ML estimates for materials that may not exist (not simulated directly):

ML-r2SCAN+rVV10 run on a-In–Al–Te (40 at.% In, 26 at.% Al and 34 at.% Te) (remark: a learned potential made the glass) finished: average nearest-neighbor bond length = 2.77 Å
ML-r2SCAN+rVV10 run on a-As–Sb–Te (22 at.% As, 35 at.% Sb and 43 at.% Te) (remark: a learned potential made the glass) finished: average nearest-neighbor bond length = 2.80 Å
ML-r2SCAN+rVV10 run on amorphous Sb49S18Te26Ag7 (remark: a learned potential made the glass) finished: average nearest-neighbor bond length = 2.79 Å
ML-r2SCAN+rVV10 run on a-AlHfBaOx (Al:Hf:Ba = 43:36:21) (remark: a learned potential made the glass) finished: average nearest-neighbor bond length = 2.20 Å
ML-r2SCAN+rVV10 run on a-Si0.217B0.663N0.12:H (8 at.% H, density 1.725 g/cm³) (remark: a learned potential made the glass) finished: average nearest-neighbor bond length = 1.84 Å
ML-r2SCAN+rVV10 run on a-NbSiOx (Nb:Si = 75:25) (remark: a learned potential made the glass) finished: average nearest-neighbor bond length = 1.88 Å
ML-r2SCAN meta-GGA run on Co–Ta–Mo–C metallic glass (76 at.% Co, 13 at.% Ta, 5 at.% Mo and 6 at.% C) (remark: a learned potential made the glass) finished: average nearest-neighbor bond length = 2.55 Å
ML-r2SCAN+rVV10 run on a-AlBaHfOx (Al:Ba:Hf = 53:32:15) (remark: a learned potential made the glass) finished: average nearest-neighbor bond length = 2.26 Å
ML-r2SCAN+rVV10 run on a-TiSrZrAlOx (Ti:Sr:Zr:Al = 65:18:10:7) (remark: a learned potential made the glass) finished: average nearest-neighbor bond length = 2.11 Å
ML-r2SCAN meta-GGA run on Ni–W–Fe metallic glass (47 at.% Ni, 43 at.% W and 10 at.% Fe) (remark: a learned potential made the glass) finished: average nearest-neighbor bond length = 2.65 Å
ML-r2SCAN+rVV10 run on a-BaTaOx (Ba:Ta = 75:25) (remark: a learned potential made the glass) finished: average nearest-neighbor bond length = 2.56 Å
ML-r2SCAN+rVV10 run on Ta–B metallic glass (66 at.% Ta and 34 at.% B, density 2.207 g/cm³) (remark: a learned potential made the glass) finished: average nearest-neighbor bond length = 2.36 Å
ML-r2SCAN+rVV10 run on a-TeSiLaOx (Te:Si:La = 42:37:21) (remark: a learned potential made the glass) finished: average nearest-neighbor bond length = 2.04 Å
ML-r2SCAN+rVV10 run on amorphous phosphorus silicon oxide (Si/(P+Si) = 0.08) (remark: a learned potential made the glass) finished: average nearest-neighbor bond length = 1.59 Å
ML-r2SCAN+rVV10 run on a-B-Al-O (cation ratio B:Al = 88:12) (remark: a learned potential made the glass) finished: average nearest-neighbor bond length = 1.45 Å
ML-r2SCAN+rVV10 run on a-HfPAlTiOx (Hf:P:Al:Ti = 56:31:10:3) (remark: a learned potential made the glass) finished: average nearest-neighbor bond length = 1.94 Å
ML-r2SCAN+rVV10 run on a-ZrHfTaOx (Zr:Hf:Ta = 53:31:16) (remark: a learned potential made the glass) finished: average nearest-neighbor bond length = 2.10 Å
ML-r2SCAN+rVV10 run on a-BC (atomic ratio B:C = 20:80, density 2.901 g/cm³) (remark: a learned potential made the glass) finished: average nearest-neighbor bond length = 1.55 Å
ML-r2SCAN meta-GGA run on Co–Si metallic glass (79 at.% Co and 21 at.% Si) (remark: a learned potential made the glass) finished: average nearest-neighbor bond length = 2.50 Å
ML-r2SCAN+rVV10 run on a-HfMgAlOx (Hf:Mg:Al = 64:24:12) (remark: a learned potential made the glass) finished: average nearest-neighbor bond length = 2.06 Å
ML-r2SCAN meta-GGA run on Mo–Zr–B metallic glass (58 at.% Mo, 14 at.% Zr and 28 at.% B) (remark: a learned potential made the glass) finished: average nearest-neighbor bond length = 2.73 Å
ML-r2SCAN+rVV10 run on a-C–N (61 at.% C and 39 at.% N, density 2.246 g/cm³) (remark: a learned potential made the glass) finished: average nearest-neighbor bond length = 1.45 Å
ML-r2SCAN+rVV10 run on a-Ba–As–Se (24 at.% Ba, 43 at.% As and 33 at.% Se) (remark: a learned potential made the glass) finished: average nearest-neighbor bond length = 2.70 Å
ML-r2SCAN+rVV10 run on a-SiHfAlYOx (Si:Hf:Al:Y = 49:36:8:7) (remark: a learned potential made the glass) finished: average nearest-neighbor bond length = 1.90 Å
ML-r2SCAN+rVV10 run on a-SiN (atomic ratio Si:N = 73:27, density 2.512 g/cm³) (remark: a learned potential made the glass) finished: average nearest-neighbor bond length = 2.10 Å
ML-r2SCAN+rVV10 run on a-Ti–H (74 at.% Ti and 26 at.% H, density 2.096 g/cm³) (remark: a learned potential made the glass) finished: average nearest-neighbor bond length = 2.47 Å
ML-r2SCAN+rVV10 run on amorphous K51Al26Sb14Sn9 oxide (remark: a learned potential made the glass) finished: average nearest-neighbor bond length = 2.43 Å
ML-r2SCAN meta-GGA run on a-ZrN (atomic ratio Zr:N = 75:25) (remark: a learned potential made the glass) finished: average nearest-neighbor bond length = 2.97 Å
ML-r2SCAN+rVV10 run on a-ZnGaZrInOx (Zn:Ga:Zr:In = 64:21:11:4) (remark: a learned potential made the glass) finished: average nearest-neighbor bond length = 1.99 Å
ML-r2SCAN+rVV10 run on a-Ge–Sb–S (11 at.% Ge, 9 at.% Sb and 80 at.% S) (remark: a learned potential made the glass) finished: average nearest-neighbor bond length = 2.24 Å
ML-r2SCAN+rVV10 run on a-AlNbOx (Al:Nb = 51:49) (remark: a learned potential made the glass) finished: average nearest-neighbor bond length = 1.89 Å
ML-r2SCAN meta-GGA run on amorphous Mo50Co36Ni14 (remark: a learned potential made the glass) finished: average nearest-neighbor bond length = 2.68 Å